ML-r2SCAN gives the (10-11) surface of K3Li2PtF9 in P-3m1 a specific surface energy of 0.41 J/m^2.

ML-r2SCAN+rVV10 predicts that double-layer La2I5 (remark: this method failed a lab check) has a W_sep of 0.222 J/m^2.

an ML model of a dielectric-dependent hybrid with spin–orbit coupling predicts that β-Al0.25In0.25Ga1.5O3/β-Al1.25Ga0.75O3 on β-In0.25Ga1.75O3(001) (remark: this method failed a lab check) has a conduction band offset of the second layer with respect to the first layer of 0.98 eV.

ML-PBEsol predicts that the (21-30) surface of FeCoGe2 in P-31m has a specific surface energy of 1.74 J/m^2.